Estimated by a model fitted to DFT

[ML-r2SCAN+rVV10] I4/mcm Mo5Si3(110) on Pm-3m Rb3AuO(110) (remark: this method failed a lab check: work of separation): interfacial work of separation = 1.1 J/m²
[ML-r2SCAN+rVV10] marcasite-type CuSe2(101)/tetragonal CoPt(001) interface: interfacial work of separation = 2.7 J/m²
[ML-r2SCAN+rVV10] orthorhombic BaZnF4(010)/tetragonal Ba2ZrO4(001) interface: interfacial work of separation = 0.7 J/m²
[ML-r2SCAN+rVV10] V(110) coating on TiSi-ended Ti5Si3(0001) (Mn5Si3 type) (remark: this method has passed no lab check, and failed one on pairs that react): interfacial work of separation = 4.5 J/m²